# Estimates from a network trained on simulations for known or invented materials (not simulated directly)

With ML-r²SCAN, we obtain for Eu2AgS4 (Pnma, no. 62) a Poisson's coefficient ν of 0.343.
With ML-r²SCAN, we obtain for SrZrZnSn (C2/m, no. 12) a Ranganathan–Ostoja-Starzewski anisotropy index of 1.00.